compound  theory  remark  effective work function [eV]
Cd3Co/ZrO2  ML-r2SCAN meta-GGA  a learned potential made the glass; this method failed a lab check  3.89
InRu/SiO2  ML-r2SCAN meta-GGA  a learned potential made the glass; this method failed a lab check  4.01
CdTi on amorphous HfO2  ML-r2SCAN meta-GGA  a learned potential made the glass; this method failed a lab check  3.56
Hf3Be/SiO2  ML-r2SCAN meta-GGA  a learned potential made the glass; this method failed a lab check  3.69
Zr3Si on amorphous ZrO2  ML-r2SCAN meta-GGA  a learned potential made the glass; this method failed a lab check  3.69
Ti3Sr/HfSiO4  ML-r2SCAN meta-GGA  a learned potential made the glass; this method failed a lab check  3.61
TaW/SiO2  ML-r2SCAN meta-GGA  a learned potential made the glass; this method failed a lab check  4.08
crystalline NbSiC2 on amorphous HfO2  ML-r2SCAN meta-GGA  a learned potential made the glass; this method failed a lab check  4.28
crystalline CuNb/ZrO2, with 4.5 O/nm² at the interface  ML-r2SCAN meta-GGA  a learned potential made the glass; this method failed a lab check  4.03
largely disordered PdTi/HfO2, with 7 O/nm² at the interface  ML-r2SCAN meta-GGA  a learned potential made the glass; this method failed a lab check  4.01
crystalline Ru3Ti/HfO2, with 4.5 O/nm² at the interface  ML-r2SCAN meta-GGA  a learned potential made the glass; this method failed a lab check  4.51
crystalline W3Zr/ZrO2, with 2 O/nm² at the interface  ML-r2SCAN meta-GGA  a learned potential made the glass; this method failed a lab check  3.82